Surrogate-model predictions for real and hypothetical materials (not first-principles results)

ML-HSE06 + SOC run on Al0.8125In0.1875N–Ga0.8125In0.1875N heterointerface, pseudomorphic on In0.125Ga0.875N(0001) (remark: this method failed a lab check) finished: electron barrier from the first layer into the second = -0.85 eV